Estimates, from a fitted model

For each compound: ML-estimated highest Raman-active frequency [meV]; ML-estimated enthalpy of formation ΔH_f [eV/at.]; ML-estimated thermal conductivity κ [W m⁻¹ K⁻¹]
bismuth lanthanum vanadium oxide Bi0.4La0.6VO4, 110 -2.68 1.69
Er6RhTe2, 21.3 -0.95 2.24
Gd2MnBaO6, 84.6 -3.18 1.75
rhodium praseodymium silicide Rh8Pr7Si10, 47.5 -1.04 12.6
zirconium gallium nitride Zr4GaN3, 66.2 -1.61 11.1
AlFO (P21/c), 99.3 -3.74 20.4
ruthenium strontium sulfide RuSrS3, 47.2 -1.18 2.13
SbSi2, 55.8 0.03 15.0
KCrP2O7, 148 -2.53 3.57
O4SW, 135 -1.67 3.46
VNiBi0.94Dy0.06PbO6, 106 -1.69 1.37
silver manganese tin telluride Ag2MnSnTe4, 25.4 -0.24 0.88
strontium lanthanum iron oxide Sr2LaFeO5, 82.8 -2.95 3.11
CeSbO4, 91.9 -2.70 4.22
AuNO3, 183 -0.09 1.36
Ce2Ge3Au6, 24.2 -0.55 8.9
hafnium platinum sulfide Hf4Pt3S16, 47.6 -1.11 11.7
PrO1.98S0.02, 73.5 -3.35 4.56
GaGeHSr, 142 -0.48 4.12
Na2V3O8 (P4bm), 119 -2.44 2.37
As6Gd2Pb5S17, 46.8 -0.63 0.62
Ge2Nd6PdS14, 52.1 -1.74 1.06
NaNi2O6V, 101 -1.75 3.82
lutetium magnesium germanide Lu4Mg5Ge6 (Cmc21), 34.4 -0.62 15.2
lutetium ytterbium vanadium oxide Lu0.63Yb0.37VO4, 117 -3.16 4.83
FeNdO5Sb, 91.5 -2.38 3.10
KTcCl5, 47.2 -1.35 1.05
chromium germanide CrGe2, 33.3 -0.04 3.87
hafnium silver carbide HfAgC2, 124 -0.18 19.7
CoIKO4P, 136 -2.00 1.92
Ba2ILiO6, 87.1 -2.12 2.24
palladium chromium tungsten oxide PdCr0.94W0.06O2, 90.2 -1.63 81